Approximate values from a learned model for real and hypothetical materials (not calculations)

According to ML-r²SCAN with HSE06's shift, non-crystalline Ti–Sr–Y–O (22.8 at.% Ti, 12.9 at.% Sr, 2.3 at.% Y and 62 at.% O) (remark: a learned potential made the glass; this method failed a lab check) has an estimated Tauc gap energy E_T of 4.5 eV.
At the ML-r²SCAN with HSE06's shift level, amorphous In30Si20As17Te33 (remark: a learned potential made the glass; this method failed a lab check) shows an estimated Tauc gap energy E_T of 0.6 eV.
At the ML-r²SCAN with HSE06's shift level, non-crystalline SnSbSeS (atomic ratio Sn:Sb:Se:S = 6:25:8:61) (remark: a learned potential made the glass; this method failed a lab check) shows an estimated Tauc gap energy E_T of 1.6 eV.
According to ML-r²SCAN with HSE06's shift, amorphous Ta40As28Te14Se18 (remark: a learned potential made the glass; this method failed a lab check) has an estimated Tauc gap energy E_T of 1.9 eV.
At the ML-r²SCAN with HSE06's shift level, amorphous Hf59Al41 oxide (remark: a learned potential made the glass; this method failed a lab check) shows an estimated Tauc gap energy E_T of 5.7 eV.
At the ML-r²SCAN with HSE06's shift level, non-crystalline GeSbPS (atomic ratio Ge:Sb:P:S = 20:37:10:33) (remark: a learned potential made the glass; this method failed a lab check) shows an estimated Tauc gap energy E_T of 0.5 eV.
At the ML-r²SCAN with HSE06's shift level, non-crystalline Al–Si–B–O–N (20.8 at.% Al, 12.5 at.% Si, 8.3 at.% B, 37.3 at.% O and 21 at.% N) (remark: a learned potential made the glass; this method failed a lab check) shows an estimated Tauc gap energy E_T of 5.2 eV.
At the ML-r²SCAN with HSE06's shift level, non-crystalline Zr–La–Hf–Al–O (17.6 at.% Zr, 8.8 at.% La, 6.3 at.% Hf, 2.5 at.% Al and 64.8 at.% O) (remark: a learned potential made the glass; this method failed a lab check) shows an estimated Tauc gap energy E_T of 5.3 eV.
According to ML-r²SCAN with HSE06's shift, non-crystalline Hf–La–Al–O–N (30.4 at.% Hf, 7 at.% La, 1.6 at.% Al, 36 at.% O and 25 at.% N) (remark: a learned potential made the glass; this method failed a lab check) has an estimated Tauc gap energy E_T of 3.4 eV.
At the ML-r²SCAN with HSE06's shift level, non-crystalline Pb–Nb–O (45.8 at.% Pb, 2.4 at.% Nb and 51.8 at.% O) (remark: a learned potential made the glass; this method failed a lab check) shows an estimated Tauc gap energy E_T of 2.7 eV.
At the ML-r²SCAN with HSE06's shift level, non-crystalline B–Al–O (27.2 at.% B, 12.8 at.% Al and 60 at.% O) (remark: a learned potential made the glass; this method failed a lab check) shows an estimated Tauc gap energy E_T of 7.2 eV.
At the ML-r²SCAN with HSE06's shift level, non-crystalline Zr–Ba–Hf–O (17.7 at.% Zr, 12.8 at.% Ba, 7.1 at.% Hf and 62.4 at.% O) (remark: a learned potential made the glass; this method failed a lab check) shows an estimated Tauc gap energy E_T of 5.3 eV.
According to ML-r²SCAN with HSE06's shift, non-crystalline In–Sn–W–O (16.9 at.% In, 9.8 at.% Sn, 7.1 at.% W and 66.2 at.% O) (remark: a learned potential made the glass; this method failed a lab check) has an estimated Tauc gap energy E_T of 3.3 eV.
According to ML-r²SCAN with HSE06's shift, amorphous Cu47Zr30Si23 oxide (remark: a learned potential made the glass; this method failed a lab check) has an estimated Tauc gap energy E_T of 4.3 eV.
At the ML-r²SCAN with HSE06's shift level, non-crystalline Si–Ti–Nb–Zr–O (20.3 at.% Si, 6.2 at.% Ti, 3.3 at.% Nb, 3 at.% Zr and 67.2 at.% O) (remark: a learned potential made the glass; this method failed a lab check) shows an estimated Tauc gap energy E_T of 4.7 eV.
At the ML-r²SCAN with HSE06's shift level, amorphous Si72Al28 oxynitride with 19% N (remark: a learned potential made the glass; this method failed a lab check) shows an estimated Tauc gap energy E_T of 5.9 eV.